Output of a DFT surrogate for real and hypothetical materials:

With ML-r2SCAN+rVV10, we obtain for amorphous Ga44Fe31Si25 oxide (remark: a learned potential made the glass) a density (d) of 4.18 g/cm^3. With ML-r2SCAN+rVV10, we obtain for amorphous SnGeSe (atomic ratio Sn:Ge:Se = 9:19:72) (remark: a learned potential made the glass) a density (d) of 4.37 g/cm^3. Calculations on amorphous In–Hf–Ga–O (33 at.% In, 3.5 at.% Hf, 2.8 at.% Ga and 60.7 at.% O) with ML-r2SCAN+rVV10 (remark: a learned potential made the glass) yield a density (d) of 7.06 g/cm^3. With ML-r2SCAN+rVV10, we obtain for amorphous GeAsSe (atomic ratio Ge:As:Se = 14:26:60) (remark: a learned potential made the glass) a density (d) of 4.27 g/cm^3. Calculations on amorphous Hf–Zr–Ta–O (16.4 at.% Hf, 12.8 at.% Zr, 3.6 at.% Ta and 67.3 at.% O) with ML-r2SCAN+rVV10 (remark: a learned potential made the glass) yield a density (d) of 7.82 g/cm^3. Calculations on amorphous Y80Ge13Si7 oxide with ML-r2SCAN+rVV10 (remark: a learned potential made the glass) yield a density (d) of 4.96 g/cm^3. With ML-r2SCAN+rVV10, we obtain for amorphous Nb38Si32Zr30 oxide (remark: a learned potential made the glass) a density (d) of 3.97 g/cm^3. Calculations on amorphous HfPN (atomic ratio Hf:P:N = 78:11:11) with ML-r2SCAN (remark: a learned potential made the glass) yield a density (d) of 13.06 g/cm^3. With ML-r2SCAN+rVV10, we obtain for amorphous SbTeSe (atomic ratio Sb:Te:Se = 3:92:5) (remark: a learned potential made the glass) a density (d) of 5.75 g/cm^3. With ML-r2SCAN+rVV10, we obtain for amorphous AlZnSe (atomic ratio Al:Zn:Se = 21:5:74) (remark: a learned potential made the glass) a density (d) of 4.02 g/cm^3. Calculations on amorphous In–W–Al–Ga–O (18.5 at.% In, 8.4 at.% W, 5.2 at.% Al, 2.8 at.% Ga and 65 at.% O) with ML-r2SCAN+rVV10 (remark: a learned potential made the glass) yield a density (d) of 6.33 g/cm^3. Calculations on amorphous Te47As19Se19S15 with ML-r2SCAN+rVV10 (remark: a learned potential made the glass) yield a density (d) of 4.89 g/cm^3. Calculations on amorphous Si–Nb–O–N (22.5 at.% Si, 11.6 at.% Nb, 50.1 at.% O and 15.8 at.% N) with ML-r2SCAN+rVV10 (remark: a learned potential made the glass) yield a density (d) of 3.33 g/cm^3. Calculations on amorphous Si67La19Ba8K6 oxide with ML-r2SCAN+rVV10 (remark: a learned potential made the glass) yield a density (d) of 3.53 g/cm^3. Calculations on amorphous Ba–Sn–Ga–Al–O (18.1 at.% Ba, 12.3 at.% Sn, 5.3 at.% Ga, 5.3 at.% Al and 58.8 at.% O) with ML-r2SCAN+rVV10 (remark: a learned potential made the glass) yield a density (d) of 5.38 g/cm^3. With ML-r2SCAN+rVV10, we obtain for amorphous GeSiSb (atomic ratio Ge:Si:Sb = 55:26:19) (remark: a learned potential made the glass) a density (d) of 5.01 g/cm^3. With ML-r2SCAN, we obtain for amorphous AlSiP (atomic ratio Al:Si:P = 4:11:85) (remark: a learned potential made the glass) a density (d) of 2.90 g/cm^3. With ML-r2SCAN+rVV10, we obtain for CaInSnGe glass (atomic ratio Ca:In:Sn:Ge = 50:21:20:9) (remark: a learned potential made the glass) a density (d) of 3.85 g/cm^3. Calculations on amorphous B–Pb–Ca–Si–O (20.4 at.% B, 16.4 at.% Pb, 6.2 at.% Ca, 1.3 at.% Si and 55.8 at.% O) with ML-r2SCAN+rVV10 (remark: a learned potential made the glass) yield a density (d) of 5.53 g/cm^3. With ML-r2SCAN+rVV10, we obtain for amorphous Hf–Nb–Si–O (21.5 at.% Hf, 7.1 at.% Nb, 3.5 at.% Si and 67.8 at.% O) (remark: a learned potential made the glass) a density (d) of 7.44 g/cm^3. Calculations on amorphous Ga–Sn–Al–W–O (21.8 at.% Ga, 5.1 at.% Sn, 5.1 at.% Al, 4.4 at.% W and 63.6 at.% O) with ML-r2SCAN+rVV10 (remark: a learned potential made the glass) yield a density (d) of 5.46 g/cm^3. With ML-r2SCAN+rVV10, we obtain for amorphous B–Si–Ca–O–N (26.9 at.% B, 8.7 at.% Si, 7.8 at.% Ca, 38.5 at.% O and 18.1 at.% N) (remark: a learned potential made the glass) a density (d) of 2.35 g/cm^3. With ML-r2SCAN+rVV10, we obtain for amorphous GaSbTeSe (atomic ratio Ga:Sb:Te:Se = 40:31:25:4) (remark: a learned potential made the glass) a density (d) of 5.64 g/cm^3. Calculations on amorphous Al–Sn–Zn–In–O (13 at.% Al, 11 at.% Sn, 7.9 at.% Zn, 7.5 at.% In and 60.6 at.% O) with ML-r2SCAN+rVV10 (remark: a learned potential made the glass) yield a density (d) of 5.50 g/cm^3.